Calculated results with some random noise added

Formula & Symmetry & System & Theory & Remark & Result \\
\hline
cubic Y$_2$O$_3$ & - & Zn substituting for Y & approximate HSE06 & - & transition level above valence band (0/-1) 1.22 eV \\
HfO$_2$ & Pca2$_1$, #29 & F substituting for O paired with Ti substituting for Hf & approximate HSE06 & - & binding energy (positive if they attract) (between neutral defects) 2.74 eV \\
wurtzite ZnO & P63mc & Ga on Zn's site next to Sn on Zn's site & approximate HSE06 & - & binding energy (positive if they attract) (between neutral defects) 0.55 eV \\
4H-SiC & P63mc & Cl on C's site next to a vacancy of C & approximate HSE06 & Cl_C–v_C(+1) has rearranged away from the named sites; Cl_C–v_C(0) has rearranged away from the named sites & transition level below conduction band (+1/0) 0.09 eV \\
Al$_2$O$_3$ & C2/m, #12 & Mo hopping between interstitial positions, θ-phase, +2 charge state, unpaired electrons: 2 & approximate HSE06 & - & migration barrier (along [0 1 0]) 0.84 eV \\
wurtzite GaN & - & B substituting for Ga paired with B substituting for Ga & approximate HSE06 & - & binding energy (positive if they attract) (B_Ga(0) + B_Ga(+1) → B_Ga–B_Ga(+1)) 0.61 eV \\
HfSiO4 & I41/amd & B on Si's site next to P on Si's site & approximate HSE06 & - & binding energy (positive if they attract) (between neutral defects) 5.98 eV \\
tetragonal rutile SnO$_2$ & - & Sb substituting for Sn paired with a Sn vacancy & approximate HSE06 & Sb_Sn–v_Sn can rearrange into a lower defect & transition level above valence band (-2/-3) 2.33 eV \\